CrTc4Si3 (space group I4/mcm); ML-r2SCAN; modulus of the electron spin polarization P(E_F) 0.3 %